Approximate values from a learned model for possibly hypothetical materials (not calculations)

formula & symmetry & system & method & result \\
\hline
K2CdGeSe4 & Pca21 & at 300 K & ML-r2SCAN+rVV10 & isotopically pure lattice thermal conductivity 0.5 W/(m K) \\
Cr4HO6 & R3 & - & ML-r²SCAN & mean κ_lat at room temperature with no phonon–isotope scattering (r2SCAN phonon BTE) 31 W/(m K) \\
NaCuHgHfO4 & P2/c & at 300 K & ML-r²SCAN & isotopically pure lattice thermal conductivity 4 W/(m K) \\
BaMg2P2 & I4/mmm & temperature: 300 & ML-r²SCAN & mean κ_lat at room temperature with no phonon–isotope scattering (r2SCAN phonon BTE) 4 W/(m K) \\
Lu3Ta2RhCl2O10 & P31m & at 300 kelvin & ML-r2SCAN+rVV10 & isotopically pure lattice thermal conductivity 5 W/(m K) \\
Cu2O3 & Fdd2 & - & ML-r²SCAN & mean κ_lat at room temperature with no phonon–isotope scattering (r2SCAN phonon BTE) 29 W/(m K) \\
CuHf2O5 & P212121 & at 300 K & ML-r²SCAN & isotopically pure lattice thermal conductivity 4 W/(m K) \\
ZnIn4Sb4S & I-4 & temperature: 300 & ML-r2SCAN+rVV10 & mean κ_lat at room temperature with no phonon–isotope scattering (r2SCAN phonon BTE) 5 W/(m K) \\
LiSr3Gd(PO4)3F & P-43m & at 300 kelvin & ML-r²SCAN & isotopically pure lattice thermal conductivity 1.6 W/(m K) \\
ScTl7Ga7S16 & P42/m & at 300 K & ML-r2SCAN+rVV10 & isotopically pure lattice thermal conductivity 0.5 W/(m K) \\
BaTm2Te4 & Pnma & - & ML-r²SCAN & mean κ_lat at room temperature with no phonon–isotope scattering (r2SCAN phonon BTE) 1.7 W/(m K) \\
Sr3B8O6P6 & Pmm2 & temperature: 300 & ML-r²SCAN & mean κ_lat at room temperature with no phonon–isotope scattering (r2SCAN phonon BTE) 7 W/(m K) \\
Mg2TaN3 & Cmc21 & at 300 K & ML-r²SCAN & isotopically pure lattice thermal conductivity 35 W/(m K) \\
Ag4SiSe4 & I-4 & - & ML-r2SCAN+rVV10 & mean κ_lat at room temperature with no phonon–isotope scattering (r2SCAN phonon BTE) 0.28 W/(m K) \\
Ca3WO6 & R-3 & - & ML-r²SCAN & mean κ_lat at room temperature with no phonon–isotope scattering (r2SCAN phonon BTE) 7 W/(m K) \\
SnPbSe2 & P21 & at 300 kelvin & ML-r2SCAN+rVV10 & isotopically pure lattice thermal conductivity 0.9 W/(m K) \\